Machine-learning estimates, not calculations

film of P41212 Ti5Si4(101) on P63/mmc Co(0001); ML-estimated r²SCAN+rVV10; separation work 4 J m-2
film of Pca21 HfO2(100) on R-3m BaGeF6(10-10); ML-estimated r²SCAN+rVV10; separation work 0.7 J m-2
Cmcm NiB(010) on P21/m Nb2Se3(10-1); ML-estimated r²SCAN+rVV10; separation work 1 J m-2
film of P6222 TaGe2(0001) on I4/mcm KInTe2(110); ML-estimated r²SCAN+rVV10 (remark: this method failed a lab check: work of separation); separation work 1.1 J m-2
film of R-3m PdCoO2(0001) on Pm-3m NbIr3(110); ML-estimated r²SCAN+rVV10; separation work 4.9 J m-2
Fm-3m Al(110) on I4/mmm Sr3Ti2O7(001); ML-estimated r²SCAN+rVV10 (remark: this method failed a lab check: work of separation); separation work 1.1 J m-2
I41/amd ZrSiO4(100) on Pm-3m RbCaF3(110); ML-estimated r²SCAN+rVV10; separation work 1.6 J m-2
film of Pm-3m FeNi3(110) on R-3m Pt2Te3(0001); ML-estimated r²SCAN+rVV10; separation work 2 J m-2
film of P63/mmc Ho(10-10) on P63mc PbI2(0001); ML-estimated r²SCAN+rVV10 (remark: this method failed a lab check: work of separation); separation work 1.2 J m-2
film of P6422 TaSi2(0001) on P-3m1 CaZn2P2(0001); ML-estimated r²SCAN+rVV10 (remark: this method failed a lab check: work of separation); separation work 1.7 J m-2
film of R-3m As(0001) on Pnnm CuSe2(101); ML-estimated r²SCAN+rVV10; separation work 0.4 J m-2
P63/mcm Ti5Si3(10-11) on P-421m BaSe3(101); ML-estimated r²SCAN+rVV10 (remark: this method failed a lab check: work of separation); separation work 3.3 J m-2
Fd-3m Si(100) on I-42d CuGaSe2(101); ML-estimated r²SCAN+rVV10; separation work 1.4 J m-2
film of Fd-3m Bi2Ir2O7(111) on Fm-3m NiSi2(111); ML-estimated r²SCAN+rVV10; separation work 3.3 J m-2
film of R-3 CaSnO3(01-12) on P-3m1 HfS2(0001); ML-estimated r²SCAN+rVV10; separation work 0.4 J m-2
film of Pm-3m HoTl(111) on P63/mmc Mg(10-10); ML-estimated r²SCAN+rVV10; separation work 1.6 J m-2